These calculated values have been blurred a little, so none is exact

crystal, symmetry, case, functional, remark, result
h-BN, P63/mmc, B on N's site next to N on B's site, approximate HSE06, -, trap level E_t − E_v (0/+) 0.37 eV
ferroelectric orthorhombic HfO2, -, Sc_Hf-Ti_Hf, approximate HSE06, the host may rearrange around Sc_Hf–Ti_Hf(+1), trap level E_t − E_v (0/+) 0.54 eV
alpha-quartz SiO2, -, Mg_Si-Cu_i, approximate HSE06, Mg_Si–Cu_i(+1) can rearrange into a lower defect; Mg_Si–Cu_i(0) can rearrange into a lower defect; Mg_Si–Cu_i can rearrange into a lower defect, trap level E_t − E_v (0/+) 1.43 eV
corundum (Al2O3), -, Mg_Al-Si_Al, approximate HSE06, some electrons of Mg_Al–Si_Al(-4) may be the host's own, trap level E_t − E_v (4-/2-) 8.25 eV